PtO2N2 in R-3m, Pd on Pt's site, in the growth that favours it most by ML-r2SCAN with HSE06 band edges (remark: further charges may be stable) => ΔHf (EF = E_VBM + Eg/2) 0.59 eV
AlAs0.25Sb0.75/Al0.1875Ga0.8125As0.125Sb0.875 on InAs(001) by ML-HSE06 + SOC (remark: this method failed a lab check) => band offset VBM(first layer) − VBM(second layer) -0.43 eV
bilayer SbI3 by ML-r2SCAN+rVV10 (remark: this method failed a lab check) => W_sep 0.192 J m-2
La3Sc6Rh2AuO18 in Ia-3 by ML-r2SCAN+rVV10 => electron band mass 3.3 m₀
β-Ga₂O₃–β-Ga₀.₅Al₁.₅O₃ heterointerface, coherently strained to (010)-oriented β-Al₀.₂₅Ga₁.₇₅O₃ by an ML model of a dielectric-dependent hybrid + SOC (remark: this method failed a lab check) => band offset CBM(second layer) − CBM(first layer) 1.49 eV
Ca₃La on top of ZrO₂ by ML-r²SCAN (remark: a learned potential made the glass) => rigid work of separation 3.73 J m-2
amorphous Si₀.₆₅Al₀.₃₅OxNy (N/(N+O) = 0.51) by ML-r2SCAN+rVV10 (remark: a learned potential made the glass) => tensile modulus 178 GPa
Y2Mg23Fe7Si2O37 in Cmce, at 300 K by ML-r2SCAN+U => lattice thermal conductivity without isotope scattering 6.1 W/m-K